Estimates, from a fitted model

Table. ML-estimated energy of formation [eV/atom].
BaCl2H12O6 is -1.31
LiCaAs is -1.16
ScLa3S6 is -2.41
BeAl₂Se₄ is -1.05
OsB₃ is -0.26
Dy2S5O13 is -2.05
Tm₆Fe₂Si₆Ni₆C₃ is -0.75
YCu₄.₆Ga₇.₄ is -0.27
Cs₂P₃H₅O₁₁ is -2.02
CoZnC₂O₆ is -1.59
Tb₂CH₂ is -0.66
Pt₃P is -0.37
CrHgCl₆ is -0.93
Ba₂WO₄ is -2.76
Ag₂F₆Pb is -1.63
Li2Ni is -0.02
In₅₇Sb₁₃ (No. 200) is -0.04
LuO3In is -2.91
Al₀.₈₉Ga₀.₁₁N is -1.55
PTe (No. 14) is 0.02
RbGaH₄ is -0.23
FeClF is -1.81
Ga₃Se is -0.33
Al8Se9 (R-3m) is -0.98